Neural-network predictions for real and hypothetical materials (not first-principles results)

ordered Ba0.5Sr0.5CO3 (C2/c, no. 15) was studied in ML-HSE06 with spin-orbit coupling where it matters, over all directions, where its mean electron effective mass equals 1.03 electron masses.
Within ML-r²SCAN, Ag2Au3 (C2/m) is found to have a resistivity at 300 K of 3.54 μΩ cm.
the a-Al2O3/GaRu interface was studied in ML-r²SCAN (remark: a learned potential made the glass), where its unrelaxed work of separation equals 0.84 J/m².
N vacancy in ZnGeN2 (Pna21) was studied in ML-HSE06 (remark: further charges may be stable), where its transition level above valence band (0/-1) equals 3.07 eV.
the Pm-3m YMg(100)/F-43m ZnS(100) contact was studied in ML-r²SCAN+rVV10 with HSE06 band edges (remark: this method failed a lab check), where its electron barrier equals 1.35 eV.
amorphous Si–Al–Nb–O (18.7 at.% Si, 9.5 at.% Al, 5.8 at.% Nb and 66 at.% O) was studied in ML-r²SCAN+rVV10 (remark: a learned potential made the glass), where its Young's modulus equals 71 GPa.
Within ML-r²SCAN, rhodium containing dissolved boron at 800 kelvin is found to have a free energy of segregation to grain boundaries of -1.14 eV.
Ag5La6Sb (Immm, no. 71) was studied in ML-r²SCAN, where its formation energy equals -0.42 eV per atom.